Estimated by a model fitted to DFT

a film of orthorhombic dicalcium germanide (001) on rhombohedral barium hexafluorogermanate (01-12) was studied in surrogate r²SCAN+rVV10, where its ideal work of separation equals 1.34 J m-2.
Within surrogate r²SCAN+rVV10, a film of cubic tantalum nitride (100) on hexagonal LiPd (10-10) is found to have an ideal work of separation of 2.21 J m-2.
silver (001) on top of Si-ended lanthanum oxyorthosilicate (010) was studied in surrogate r²SCAN+rVV10 (remark: this method failed a lab check: a work of adhesion's change between two substrates), where its ideal work of separation equals 0.65 J m-2.
a film of tetragonal MnPd (110) on cubic barium zirconate (110) was studied in surrogate r²SCAN+rVV10 (remark: this method failed a lab check: work of separation), where its ideal work of separation equals 1.34 J m-2.